Estimated by a model fitted to DFT

Formula  Theory  Remark  Result
potassium magnesium fluoride (110) [Pm-3m]/BiAlO3(11-20) [R3c]  estimated r²SCAN+rVV10  -  separation work 2.14 J/m2
strontium(10-10) [P6_3/mmc]/Nb3Au(111) [Pm-3n]  estimated r²SCAN+rVV10  -  separation work 2.19 J/m2
SRO(100) [Pnma]/lanthanum oxide (110) [Ia-3]  estimated r²SCAN+rVV10  this method failed a lab check: work of separation  separation work 1.83 J/m2
ruthenium aluminide (110)/FeB-type hafnium monosilicide (111)  estimated r²SCAN+rVV10  this method has passed no lab check, and failed one on pairs that react  ideal work of separation (W_sep) 3.67 J/m2
R-3m Sb(0001) on Ibam V6Si5(011)  estimated r²SCAN+rVV10  -  separation work 1.33 J/m2
tin selenide (100) [Pnma]/indium arsenide (110) [F-43m]  estimated r²SCAN+rVV10  -  separation work 0.33 J/m2
cobalt(0001)/rock salt-type vanadium carbide (001)  estimated r²SCAN+rVV10  this method has passed no lab check, and failed one on pairs that react  ideal work of separation (W_sep) 3.45 J/m2
CaZn2As2(10-11) [P-3m1]/OsAs2(010) [Pnnm]  estimated r²SCAN+rVV10  -  separation work 0.66 J/m2
copper aluminum ditelluride (103) [I-42d]/gallium antimonide (110) [F-43m]  estimated r²SCAN+rVV10  -  separation work 0.7 J/m2
cadmium uranate (010) [Cmmm]/Ba2ZrS4(001) [I4/mmm]  estimated r²SCAN+rVV10  -  separation work 0.61 J/m2
Fm-3m Rh(111) on I4/mcm W5Si3(101)  estimated r²SCAN+rVV10  -  separation work 5.36 J/m2
lead sesquioxide (100) [P2_1/c]/praseodymium scandate (100) [Pnma]  estimated r²SCAN+rVV10  -  separation work 1.51 J/m2
palladium(111) [Fm-3m]/YGa2(0001) [P6/mmm]  estimated r²SCAN+rVV10  -  separation work 4.15 J/m2
tantalum carbide (100) [Fm-3m]/BaNb4O6(001) [P4/mmm]  estimated r²SCAN+rVV10  -  separation work 1.17 J/m2
P63/mmc Pt2B(0001) on P-3m1 Ba5Nb4O15(0001)  estimated r²SCAN+rVV10  this method failed a lab check: work of separation  separation work 0.75 J/m2
gallium nitride (10-10) [P6_3mc]/potassium chloride (100) [Fm-3m]  estimated r²SCAN+rVV10  -  separation work 0.42 J/m2
ZrNi3(10-10) [P6_3/mmc]/dititanium oxide (0001) [P-3m1]  estimated r²SCAN+rVV10  -  separation work 5.24 J/m2
Pnma FeB(001) on Fm-3m CoSi2(110)  estimated r²SCAN+rVV10  -  separation work 3.6 J/m2
I41/amd Sn(100) on I-42d MgSiAs2(110)  estimated r²SCAN+rVV10  this method failed a lab check: work of separation  separation work 0.76 J/m2
chrome carbide (001) [Pnma]/barium iodide (101) [Pnma]  estimated r²SCAN+rVV10  this method failed a lab check: work of separation  separation work 0.68 J/m2
sodium(110)/CoO-terminated delafossite-type PtCoO2(01−11)  estimated r²SCAN+rVV10  this method has passed no lab check, and failed one on pairs that react  ideal work of separation (W_sep) 1.51 J/m2
SrNb4O6(001) [P4/mmm]/rhodium silicide (100) [P2_13]  estimated r²SCAN+rVV10  -  separation work 1.42 J/m2
hafnium disilicide (010) [Cmcm]/scandium monogermanide (010) [Cmcm]  estimated r²SCAN+rVV10  -  separation work 2.31 J/m2
hafnium(0001) [P6_3/mmc]/Fe3Al2Si4(001) [Cmcm]  estimated r²SCAN+rVV10  -  separation work 4.24 J/m2
NbIr3(111) [Pm-3m]/platinum(110) [Fm-3m]  estimated r²SCAN+rVV10  -  separation work 4.66 J/m2
silver(111)/wurtzite-type gallium nitride (10−10)  estimated r²SCAN+rVV10  this method failed its lab check  ideal work of separation (W_sep) 1.4 J/m2
lanthanum antimonide (100) [Fm-3m]/iron platinum (101) [P4/mmm]  estimated r²SCAN+rVV10  -  separation work 2.17 J/m2
zirconium oxysulfide (110) [P2_13]/AlInAs2(112) [P-4m2] [zincblende (110)]  estimated r²SCAN+rVV10  -  separation work 1.42 J/m2
TmTl(110) [Pm-3m]/thorium(100) [Fm-3m]  estimated r²SCAN+rVV10  -  separation work 2.02 J/m2
lithium(110) [Im-3m]/molybdenum ditelluride (0001) [P6_3/mmc]  estimated r²SCAN+rVV10  this method failed a lab check: work of separation  separation work 0.85 J/m2
Ni3Sn4(100) [C2/m]/hafnium disulfide (0001) [P-3m1]  estimated r²SCAN+rVV10  this method failed a lab check: work of separation  separation work 1.2 J/m2
bismuth oxyselenide (101) [I4/mmm]/potassium oxide (111) [Fm-3m]  estimated r²SCAN+rVV10  -  separation work 0.89 J/m2